Rb₂MgTc₂O₆ (R3̄m)
functional: ML-r2SCAN meta-GGA
predicted energy band gap: 1.95 eV

Sr₂₁B₆N₂₀ (P1)
functional: ML-r2SCAN meta-GGA
remark: without LO-TO splitting
highest-frequency Γ mode without LO–TO splitting: 1700 cm-1

ordered AsBr₀.₇₅Cl₂.₂₅O (P2₁/c)
functional: ML-r2SCAN+rVV10
hole effective mass mp*: 10.2 mₑ

Fe4Ni5 (I4/mmm), (001) surface
functional: ML-r2SCAN meta-GGA
work function φ: 4.43 eV

MnAl11 (I41/amd)
functional: ML-r2SCAN meta-GGA
elastic shear modulus: 48.5 GPa

Zn₂Mg₂CsP₃ (I4̄2m)
functional: ML-r2SCANh
static dielectric constant: 13.2

Ti16Cd14H7C2F (Cmcm)
functional: ML-r2SCAN meta-GGA
electron-phonon resistivity at 300 K: 66 μΩ·cm

Al5P3Te3 (Pc)
functional: ML-HSE06 hybrid DFT
predicted energy band gap: 1.37 eV